Task: estimate the ML-hybrid DFT (HSE06) result for iodine incorporated on the selenium sublattice in Mg1 Se2 (No. 205) (remark: further charges may be stable).
Answer: (+1/0) charge transition level above the VBM 1.0 eV

Q: What does ML-DD-RSH-CAM give for Te on Ag's site in Cs2Ag12Te7 (P-3) (remark: further charges may be stable)?
A: The (+1/0) charge transition level above the VBM is 0.4 eV.

Task: estimate the ML-r2SCAN with HSE06 band edges result for I vacancy in Na3(CO3)I (R-3c) (remark: further charges may be stable).
Answer: (+1/0) charge transition level above the VBM 3.7 eV

Task: estimate the ML-r2SCAN with HSE06 band edges result for La on Sr's site in SrY2S4 (Pnma) (remark: further charges may be stable).
Answer: (+1/0) charge transition level above the VBM 2.7 eV